{"compound": "TiGe₂O₆", "space_group": "Pmn2₁, orthorhombic", "method": "ML-DFT-r2SCAN", "ε_elec from r2SCAN": 5.00}
{"compound": "Na₃Cr₃WO₄F₁₀", "space_group": "Cmce, orthorhombic", "method": "ML-DFT-HSE06", "electronic part of the relative permittivity (ε_el)": 2.61}